amorphous Si-Ge-Zr-O (cation ratio Si:Ge:Zr = 64:21:15) | ML-r2SCAN+rVV10 (remark: a learned potential made the glass) | mass density 2.90 g/cm3
amorphous AlSrSiON (33.9 at.% Al, 5.6 at.% Sr, 3.4 at.% Si, 44.5 at.% O and 12.6 at.% N) | ML-r2SCAN+rVV10 (remark: a learned potential made the glass) | mass density 3.28 g/cm3
amorphous Te-Si-Se (10 at.% Si and 8 at.% Se, balance Te) | ML-r2SCAN+rVV10 (remark: a learned potential made the glass) | mass density 5.25 g/cm3
amorphous tungsten boron oxide (W₀.₉₅B₀.₀₅O₂.₉₂₅) | ML-r2SCAN+rVV10 (remark: a learned potential made the glass) | mass density 5.25 g/cm3
amorphous silicon niobium oxide (Si₀.₈₇Nb₀.₁₃O₂.₀₆₅) | ML-r2SCAN+rVV10 (remark: a learned potential made the glass) | mass density 2.48 g/cm3
amorphous Ga14S86 | ML-r2SCAN+rVV10 (remark: a learned potential made the glass) | mass density 2.38 g/cm3
amorphous silicon aluminum boron oxide (Al/(Si+Al+B) = 0.41, B/(Si+Al+B) = 0.11) | ML-r2SCAN+rVV10 (remark: a learned potential made the glass) | mass density 2.44 g/cm3
amorphous Zr50La39Ba11 oxide | ML-r2SCAN+rVV10 (remark: a learned potential made the glass) | mass density 5.71 g/cm3
amorphous W-Ta-Ti-Pt (22 at.% Ta, 16 at.% Ti and 10 at.% Pt, balance W) | ML-r²SCAN (remark: a learned potential made the glass) | mass density 15.73 g/cm3
amorphous Ge-Te-Se (36 at.% Te and 27 at.% Se, balance Ge) | ML-r2SCAN+rVV10 (remark: a learned potential made the glass) | mass density 4.98 g/cm3
amorphous Sb-Se-S (36 at.% Se and 27 at.% S, balance Sb) | ML-r2SCAN+rVV10 (remark: a learned potential made the glass) | mass density 4.70 g/cm3
amorphous lanthanum hafnium germanium oxide (La₀.₇₆Hf₀.₁₇Ge₀.₀₇O₁.₆₂) | ML-r2SCAN+rVV10 (remark: a learned potential made the glass) | mass density 6.66 g/cm3
amorphous HfYAlON (21.8 at.% Hf, 10.7 at.% Y, 8.6 at.% Al, 31.2 at.% O and 27.7 at.% N) | ML-r2SCAN+rVV10 (remark: a learned potential made the glass) | mass density 7.48 g/cm3
amorphous Si86B14 oxynitride with 35% N | ML-r2SCAN+rVV10 (remark: a learned potential made the glass) | mass density 2.45 g/cm3
amorphous Mo-B-Co (40 at.% B and 11 at.% Co, balance Mo) | ML-r²SCAN (remark: a learned potential made the glass) | mass density 8.57 g/cm3
amorphous Ta78B15K7 oxide | ML-r2SCAN+rVV10 (remark: a learned potential made the glass) | mass density 6.67 g/cm3